Estimates, from a fitted model

Columns: ML-estimated forbidden gap [eV]; ML-estimated volume per atom V₀ [Å³]; ML-estimated melting temperature T_m [K]; ML-estimated characteristic Debye temperature [kelvins]
sodium vanadium oxide (Na2V4O11): 1.22 12.32 1066 427
potassium sodium palladium carbide (K1.94Na0.06PdC2): 2.59 23.9 1087 236
Al0.135Ga0.3468In0.0182La0.5P: 1.16 22.7 1655 341
Ba1.764H2.529Br0.01I0.99: 3.07 24.3 1103 203
LiInBr4: 4.18 30.2 610 146
magnesium bismuth antimonide (Mg3Bi1.3Sb0.7): 0.17 27.1 1133 189
NdOSbSe2: 0.92 23.0 1328 215
La5Cu6.0135Zn0.3165S7O4: 2.37 17.38 1591 317
CsPrSe4Sn: 2.03 33.4 1224 151
Sr2H3F: 3.39 15.23 1271 384
Sn0.28O0.08Pb0.72Se0.92: 0.20 27.7 1180 178
NdSBrO3: 4.83 17.81 1082 265
As3Ge3Ir: 0.83 19.22 1231 349
NbLuBa2O12Se2: 3.77 15.13 1529 315
silver aluminum copper sulfide (AgAl2CuS4): 3.31 19.62 1408 324
Bi0.6Y1.4Te3 (R-3m): 0.44 32.6 1476 197